# Properties predicted by machine learning for materials that may not exist (not calculations)

[ML-r2SCAN] Ca2Nb15VCuN13 (R3, no. 146): reflectivity (650 nm) = 56 %
[ML-r2SCAN] MgSiN2 (Pna2_1, no. 33): binding energy E_pol of a hole polaron = 207 meV
[ML-r2SCAN+rVV10] Zr2CuS2F2 (P-4m2): bulk modulus = 112 GPa
[ML-r2SCAN] Sc3Pd2Ga4 (C2/m, no. 12): interband contribution to ε2 at 0.75 eV = 41